These notes report only estimates from a machine-learned model of what the named methods would give, not calculations or measurements. Some random noise has been added.

Within the surrogate r2SCAN approximation, the energy of segregation (dopant at the optimal interface site minus dopant in the semiconductor) for a single C atom replacing Si at the buried interface of Ni2Ge-covered Si(110) (remark: an idealized interface) takes the value -0.1 eV.
The surrogate HSE06 result for the neutral-pair binding energy of a pair of adjacent defects in cubic BN comprising a vacancy on the B sublattice and the Br-on-N substitution is about 8.66 eV.
What does surrogate r2SCAN+rVV10 give for the relaxed adhesion energy (work per area to split the interface, minimized over which surface keeps the impurity) of YF3(010) (β-YF3 structure) coated with Zn(0001), with a sheet density of 1.1e15 Si atoms per cm² at the boundary (remark: this method failed a lab check: a work of adhesion's change between two substrates)? 0.36 J/m².
Method: surrogate r2SCAN; property: relaxed work of separation (cost per unit area of detaching the film, with the impurity on the more favourable face); structure: the TiAl(101)/baddeleyite-type HfO2(111) junction incorporating a sheet density of 1.2e15 S atoms per cm² (remark: not checked against measurements); value: 0.1 J/m2.
Density functional theory with surrogate HSE06 puts the binding energy (separated minus paired, all defects neutral) for one Be atom in place of a host Ga atom next to N substituting for O in β-Ga2O3 at about 1.0 eV.
As for a single Sb atom replacing Ge directly beside Ag at an interstitial site in SiGe, ordered as zinc blende (the real alloy is random), the pair stabilization energy (energy saved by combining two neutral defects into a neutral complex) with surrogate HSE06 comes out at 0.13 eV.
System: the Pd(111)/B-type pentoxide-type Nb2O5(111) stack with 8.9e14 B atoms per square centimetre between the layers (remark: not checked against measurements); functional: surrogate r2SCAN; relaxed interfacial work of separation: 1.5 J/m².
As for the Mo-on-Si substitution and Li occupying one Si site side by side in Si (remark: all defects neutral), the binding energy with surrogate HSE06 comes out at 2.2 eV.
For Al occupying one Si site at the junction of Ca5Ge3 and Si(001) (remark: an idealized interface), the segregation energy (energy change on moving the dopant from inside the semiconductor to its most stable interface site) at the surrogate r2SCAN level of theory is -1.0 eV.
Within surrogate HSE06, the pairwise binding energy for a pair of adjacent defects in zinc-blende ZnSe comprising B on the Zn sublattice and Te substituting for Se (remark: all defects neutral) comes to about 1.2 eV.
